Machine-learning estimates, not calculations

| Crystal | Method | Remark | Result |
|---|---|---|---|
| triclinic HZO (001) [baddeleyite (001)]/strontium oxide (100) junction | estimated r²SCAN+rVV10 | - | work of separation per unit area 1.58 J m⁻² |
| LaPb3 (110)/LaZn5 (11-21) junction | estimated r²SCAN+rVV10 | - | work of separation per unit area 1.65 J m⁻² |
| LaCuO3 (01-12)/antimony trisulfide (100) junction | estimated r²SCAN+rVV10 | this method failed a lab check: work of separation | work of separation per unit area 0.76 J m⁻² |
| P4/mmm FeNi(001) on Fm-3m TiN(100) | estimated r²SCAN+rVV10 | - | work of separation per unit area 2.98 J m⁻² |
| R3m InSe(0001) on P42/mnm ZnF2(110) | estimated r²SCAN+rVV10 | - | work of separation per unit area 0.28 J m⁻² |
| scandium (0001) coating on lithium metasilicate (100) | estimated r²SCAN+rVV10 | this method failed a lab check: a work of adhesion's change between two substrates | interface separation energy 1.12 J m⁻² |
| tungsten diboride (0001)/tin (100) junction | estimated r²SCAN+rVV10 | - | work of separation per unit area 3.16 J m⁻² |
| arsenic (0001)/potassium (111) junction | estimated r²SCAN+rVV10 | - | work of separation per unit area 0.68 J m⁻² |
| silver gallium telluride (110)/TaVO5 (100) junction | estimated r²SCAN+rVV10 | - | work of separation per unit area 0.22 J m⁻² |
| gold (111)/lanthanum oxysulfide (0001) junction | estimated r²SCAN+rVV10 | this method failed a lab check: work of separation | work of separation per unit area 0.81 J m⁻² |
| Cmmm Nb5B6(010) on Pmc21 ScAlN2(010) [wurtzite (10-10)] | estimated r²SCAN+rVV10 | this method failed a lab check: work of separation | work of separation per unit area 2.59 J m⁻² |
| Im-3m Na(110) on Cmcm SrSn(001) | estimated r²SCAN+rVV10 | - | work of separation per unit area 0.72 J m⁻² |
| TaIr3 (111)/yttrium diboride (10-11) junction | estimated r²SCAN+rVV10 | - | work of separation per unit area 3.95 J m⁻² |
| Nb5Ge3 (211)/lead sulfide (111) junction | estimated r²SCAN+rVV10 | this method failed a lab check: work of separation | work of separation per unit area 1.41 J m⁻² |
| Pd3Te2 (110)/iridium oxide (110) junction | estimated r²SCAN+rVV10 | - | work of separation per unit area 1.86 J m⁻² |
| calcium selenide (100)/SrN6 (001) junction | estimated r²SCAN+rVV10 | - | work of separation per unit area 0.45 J m⁻² |